Neural-network predictions for possibly hypothetical materials (not simulated directly)

* Al (001) bonded to M′-fergusonite-structured YTaO₄ (1̄11): ML-r2SCAN+rVV10 with HSE06 band edges Φ_Bn 1.17 eV
* Al₀.₁₈₇₅In₀.₈₁₂₅As–AlAs heterointerface (substrate: InAs(001)): ML-HSE06 with spin–orbit coupling (remark: this method failed a lab check) VBM of In₀.₈₁₂₅Al₀.₁₈₇₅As relative to AlAs 0.13 eV
* Na₂ScInO₄ (P3̄m1), S replacing O (SO): ML-DD-RSH-CAM (remark: further charges may be stable) ε(0/-) − E_v 5.95 eV
* In2SbP (I-42d), interstitial H: an ML model of the study of a defect (r2SCAN, against HSE06's band edges) (remark: further charges may be stable) ΔH_f of the defect at E_F = E_VBM + E_g/2 in its most favorable growth limit 1.43 eV
* Zn₃Zr electrode on a-SiO₂: ML-r2SCAN (remark: a learned potential made the glass; this method failed a lab check) effective work function 3.90 eV
* SrPdO₂ (211) (P4/mmm): ML-r2SCAN+rVV10 work function φ 4.00 eV
* cubic Nb₃Pt (110)/monoclinic BeP₂ (110): ML-r2SCAN+rVV10 with HSE06 band edges (remark: this method failed a lab check) Φ_Bn 0.73 eV
* amorphous silicon tantalum oxide (Ta/(Si+Ta) = 0.46): ML-r2SCAN with HSE06's shift (remark: a learned potential made the glass; this method failed a lab check) predicted E_g (Tauc) 5.13 eV
* CdZn₃S₄ (Pmn2₁): ML-HSE06 ε_inf 5.15
* Mo₆Co₆C (P2₁2₁2₁): ML-r2SCAN incompressibility 248 GPa
* CsCrF₄ (120) (P2₁/c), from the bulk band edges: ML-r2SCAN+U IP 6.27 eV
* AgIn3Se5 (P1): ML-HSE06 predicted band gap 1.38 eV
* C₈H₁₀Br₂N₆O₂Zn (P1̄), at 300 K: ML-r2SCAN+rVV10 κ_lat without phonon-isotope scattering 1.10 W/mK
* Ga₂Ti₄O₉ (C2/c): ML-r2SCAN static dielectric constant κ 34.9
* stack of two CuAlAs₂S₆ monolayers: ML-r2SCAN+rVV10 (remark: this method failed a lab check) work of adhesion (W_ad) 0.274 J/m^2
* C₆H₁₂ZnN₈O₈ (P1̄): ML-r2SCAN+rVV10 (remark: without LO-TO splitting) top zone-centre optical mode 3608 cm^-1